Estimated by a model fitted to DFT

formula & symmetry & system & functional & result \\
\hline
beta-trisilicon tetranitride & - & Mg_Si–Liᵢ complex & ML-HSE06 hybrid DFT & association energy (Mg_Si⁻¹ + Liᵢ⁺¹ -> (Mg_Si–Liᵢ)⁰, isolated defects minus complex) 1.01 eV \\
HfO2 & Pca21 & Al on Hf's site next to interstitial Na & surrogate HSE06 hybrid DFT & association energy (Al_Hf⁰ + Naᵢ⁺¹ -> (Al_Hf–Naᵢ)⁺¹, isolated defects minus complex) 0.57 eV \\
anatase titania & I4₁/amd & As_Ti–La_Ti complex & ML-estimated HSE06 hybrid DFT & association energy (As_Ti⁺¹ + La_Ti⁺¹ -> (As_Ti–La_Ti)⁺², isolated defects minus complex) 0.36 eV \\
monoclinic zirconium oxide & - & Y_Zr–Crᵢ complex & ML-predicted HSE06 hybrid DFT & association energy (n-type limit, EF = Ec, isolated defects minus complex) 0.01 eV \\
4H-carborundum & - & Pt_Si–Cᵢ complex & surrogate HSE06 hybrid DFT & association energy (Pt_Si⁻² + Cᵢ⁰ -> (Pt_Si–Cᵢ)⁻², isolated defects minus complex) 2.18 eV \\
C & Fd-3m & Te on C's site next to a vacancy of C & estimated HSE06 hybrid DFT & association energy (p-type limit, EF = Ev, isolated defects minus complex) 6.17 eV \\
elemental silicon-I & - & Fᵢ–Siᵢ complex & ML-predicted HSE06 hybrid DFT & association energy (p-type limit, EF = Ev, isolated defects minus complex) 0.66 eV \\
zinc-blende GaP & F-43m & C on P's site next to Nb on Ga's site & ML-HSE06 hybrid DFT & association energy (neutral pair from neutral constituents, isolated defects minus complex) 1.63 eV \\
hexagonal gallium(III) nitride & - & F_N–Ti_Ga complex & surrogate HSE06 hybrid DFT & association energy (F_N⁰ + Ti_Ga⁺¹ -> (F_N–Ti_Ga)⁺¹, isolated defects minus complex) 0.53 eV \\
wurtzite ZnO & P63mc & Ta on Zn's site next to interstitial Zn & surrogate HSE06 hybrid DFT & association energy (neutral pair from neutral constituents, isolated defects minus complex) 0.11 eV \\
ordered Hf₀.₅Zr₀.₅O₂ & Pc & Sr_Hf–Kᵢ complex, ordered alloy & estimated HSE06 hybrid DFT & association energy (Sr_Hf⁰ + Kᵢ⁺¹ -> (Sr_Hf–Kᵢ)⁺¹, isolated defects minus complex) 0.38 eV \\
rhombohedral lanthanum aluminum oxide & R3̄c & Ca_Al–Sb_Al complex & surrogate HSE06 hybrid DFT & association energy (EF = Ev + Eg/2, isolated defects minus complex) 0.38 eV \\